Surrogate-model predictions

ML-r2SCAN+rVV10 run on cubic TiRu(111)/scheelite-type CaZnF4(112) interface (remark: this method failed a lab check: work of separation) finished: separation work = 1.75 J/m^2
ML-r2SCAN+rVV10 run on TiAl3-type NbGa3(101)/cubic LaSb(100) interface finished: separation work = 1.58 J/m^2
ML-r2SCAN+rVV10 run on cubic CoAl(110)/tetragonal Pt2Si(112) interface finished: separation work = 4.22 J/m^2
ML-r2SCAN+rVV10 run on tetragonal FeF2(101)/tetragonal BaWO4(101) interface finished: separation work = 0.65 J/m^2
ML-r2SCAN+rVV10 run on Pm-3m TlBr(100) on Pca21 CoAsS(010) finished: separation work = 0.42 J/m^2
ML-r2SCAN+rVV10 run on cubic Mo3Ge(100)/full-Heusler Co2MnSn(111) interface finished: separation work = 4.75 J/m^2
ML-r2SCAN+rVV10 run on cubic SrTl(110)/hexagonal Ti(10-10) interface finished: separation work = 2.12 J/m^2
ML-r2SCAN+rVV10 run on CrSi2-type TaGe2(0001)/hexagonal TiB2(10-11) interface finished: separation work = 3.38 J/m^2
ML-r2SCAN+rVV10 run on Pmn21 Cu2ZnSiS4(010) on P-421m AgYTe2(100) finished: separation work = 0.26 J/m^2
ML-r2SCAN+rVV10 run on orthorhombic ZrSi(010)/cation-ordered rock-salt Li3NbO4(100) interface (remark: this method failed a lab check: work of separation) finished: separation work = 0.58 J/m^2
ML-r2SCAN+rVV10 run on hexagonal CrSb(10-10)/hexagonal Nb4AlC3(0001) interface finished: separation work = 3 J/m^2
ML-r2SCAN+rVV10 run on cubic YSe(100)/tetragonal ZnGeAs2(100) interface (remark: this method failed a lab check: work of separation) finished: separation work = 1.3 J/m^2
ML-r2SCAN+rVV10 run on hexagonal Co(10-10)/trigonal Ag2F(10-10) interface finished: separation work = 1.87 J/m^2
ML-r2SCAN+rVV10 run on Pm-3m NdCd(100) on R-3m CuRhO2(01-12) (remark: this method failed a lab check: work of separation) finished: separation work = 3.57 J/m^2
ML-r2SCAN+rVV10 run on L12-ordered CuAu3(100)/orthorhombic Ir3Si4(100) interface finished: separation work = 2.95 J/m^2
ML-r2SCAN+rVV10 run on hexagonal WN(0001)/tetragonal YB4(001) interface finished: separation work = 4.67 J/m^2